Machine-learning estimates, not calculations

HfO2 (Pca21), Cu_i-K_i complex
functional: estimated HSE06
remark: shallow levels aren't counted
E(+4/+3) − E_VBM: 0.47 eV

4H-SiC, nearest-neighbour configuration of the C monovacancy and an interstitial Co atom
functional: ML-predicted HSE06
defect-pair binding energy for v_C(-1) + Co_i(0) → v_C–Co_i(-1): 3.33 eV